Within ML-r²SCAN+rVV10, SbAsS4 in P2 is found to have a shear modulus of 10.4 GPa. Mg8Sc2Mn3V3Ni12 in C2/m was studied in ML-r2SCAN meta-GGA, where its shear modulus equals 54 GPa. Cd10Hg5S12O3 in P31m was studied in ML-r2SCAN meta-GGA, where its shear modulus equals 14.5 GPa. AlFe7Rh8F48 in Immm was studied in ML-r²SCAN+U, where its shear modulus equals 34.5 GPa. Within ML-r2SCAN meta-GGA, La12Sb2IrS3 in Pnma is found to have a shear modulus of 24.4 GPa. Within ML-r2SCAN meta-GGA, Hf8ZrTiN12 in P3m1 is found to have a shear modulus of 120 GPa. AcY3Te4 in Fm-3m was studied in ML-r²SCAN+rVV10, where its shear modulus equals 24.2 GPa. Sr2In2GaCoH4 in Cmcm was studied in ML-r2SCAN meta-GGA, where its shear modulus equals 32.9 GPa. Y4NiRh3 in Pm was studied in ML-r2SCAN meta-GGA, where its shear modulus equals 29.6 GPa. Sr7InAg9Bi16 in Pca21 was studied in ML-r²SCAN+rVV10, where its shear modulus equals 18.7 GPa. Ca2Nb10NiSn3Rh2 in Cmm2 was studied in ML-r2SCAN meta-GGA, where its shear modulus equals 52 GPa. Within ML-r²SCAN+U, CaRu2(PO4)2(OH) in Pbam is found to have a shear modulus of 57 GPa. Within ML-r2SCAN meta-GGA, Ca6Hf5TiO18 in P21/c is found to have a shear modulus of 100 GPa. ZrTi4Ir5 in P4/mmm was studied in ML-r2SCAN meta-GGA, where its shear modulus equals 90 GPa. Mn11Ta4O21 in P-3c1 was studied in ML-r²SCAN+U, where its shear modulus equals 53 GPa. NiNb4Te4 in Pbam was studied in ML-r²SCAN+rVV10, where its shear modulus equals 18.1 GPa.